Surrogate-model predictions

| crystal | functional | remark | result |
|---|---|---|---|
| tetragonal Pt2Si(100) deposited on TaN(11-20) [P-6m2] | surrogate r²SCAN+rVV10 | - | work per unit area to separate the interface into two free surfaces 3.18 J/m2 |
| R-3c Ni3C(01-12) on P63mc GaN(10-10) | surrogate r²SCAN+rVV10 | this method failed a lab check: work of separation | work per unit area to separate the interface into two free surfaces 2.54 J/m2 |
| C2/m CoGe(100) on Cmcm CaAg(010) | surrogate r²SCAN+rVV10 | - | work per unit area to separate the interface into two free surfaces 2.23 J/m2 |
| orthorhombic LaRh(001) deposited on orthorhombic FeSe2(010) | surrogate r²SCAN+rVV10 | this method failed a lab check: work of separation | work per unit area to separate the interface into two free surfaces 2.16 J/m2 |
| Cd(0001) deposited on C-ended Ti3AlC(111) | surrogate r²SCAN+rVV10 | this method has passed no lab check, and failed one on pairs that react | reversible work per unit area to separate the interface into two free surfaces 1.88 J/m2 |
| hexagonal Mg(0001) deposited on cubic MgAl2O4(110) | surrogate r²SCAN+rVV10 | this method failed a lab check: work of separation | work per unit area to separate the interface into two free surfaces 1.03 J/m2 |
| hexagonal ScB2(10-11) deposited on hexagonal NbSi2(10-10) | surrogate r²SCAN+rVV10 | - | work per unit area to separate the interface into two free surfaces 2.83 J/m2 |
| orthorhombic ZrSi(010) deposited on cubic NdCd(100) | surrogate r²SCAN+rVV10 | - | work per unit area to separate the interface into two free surfaces 2.89 J/m2 |
| P63/mmc Cr2AlC(10-10) on Imm2 Cu2SnTe3(010) | surrogate r²SCAN+rVV10 | - | work per unit area to separate the interface into two free surfaces 1.16 J/m2 |
| hexagonal NbB2(0001) deposited on orthorhombic FeP2(101) | surrogate r²SCAN+rVV10 | this method failed a lab check: work of separation | work per unit area to separate the interface into two free surfaces 4.61 J/m2 |
| P63/mmc Hf(10-10) on P63mc CdBr2(0001) [4H polytype] | surrogate r²SCAN+rVV10 | this method failed a lab check: work of separation | work per unit area to separate the interface into two free surfaces 0.75 J/m2 |
| I4/mcm Ba3TiS5(001) on Pnma SrZrO3(010) | surrogate r²SCAN+rVV10 | - | work per unit area to separate the interface into two free surfaces 0.99 J/m2 |
| tetragonal ZrH2(101) deposited on cubic PbTe(110) | surrogate r²SCAN+rVV10 | this method failed a lab check: work of separation | work per unit area to separate the interface into two free surfaces 0.85 J/m2 |
| tetragonal PdHg(101) deposited on hexagonal NbSi2(10-11) | surrogate r²SCAN+rVV10 | - | work per unit area to separate the interface into two free surfaces 2.61 J/m2 |
| Fd-3m Ge(100) on Pm-3m CsPbBr3(110) | surrogate r²SCAN+rVV10 | - | work per unit area to separate the interface into two free surfaces 0.52 J/m2 |
| P42/nmc HfO2(100) on P3121 Se(10-10) | surrogate r²SCAN+rVV10 | - | work per unit area to separate the interface into two free surfaces 0.44 J/m2 |
| hexagonal ZrNi3(10-10) deposited on cubic Th(110) | surrogate r²SCAN+rVV10 | - | work per unit area to separate the interface into two free surfaces 3.71 J/m2 |
| hexagonal Ta3AlC2(0001) deposited on monoclinic CaAl4O7(110) | surrogate r²SCAN+rVV10 | this method failed a lab check: work of separation | work per unit area to separate the interface into two free surfaces 2.04 J/m2 |
| P213 CoSi(111) on P63mc CdBr2(0001) | surrogate r²SCAN+rVV10 | this method failed a lab check: work of separation | work per unit area to separate the interface into two free surfaces 0.46 J/m2 |
| rhombohedral Ba2NF(0001) deposited on rhombohedral RbDyS2(0001) | surrogate r²SCAN+rVV10 | - | work per unit area to separate the interface into two free surfaces 0.32 J/m2 |
| I41/amd Sn(100) on I-42d CdGeAs2(101) | surrogate r²SCAN+rVV10 | this method failed a lab check: work of separation | work per unit area to separate the interface into two free surfaces 0.5 J/m2 |
| Fm-3m HgF2(100) on Fm-3m Li2O(111) | surrogate r²SCAN+rVV10 | - | work per unit area to separate the interface into two free surfaces 0.77 J/m2 |
| rhombohedral Pt2Te3(0001) deposited on tetragonal CuInSe2(110) | surrogate r²SCAN+rVV10 | this method failed a lab check: work of separation | work per unit area to separate the interface into two free surfaces 0.29 J/m2 |
| orthorhombic Sc2Se3(001) deposited on cubic SnTe(100) | surrogate r²SCAN+rVV10 | - | work per unit area to separate the interface into two free surfaces 0.48 J/m2 |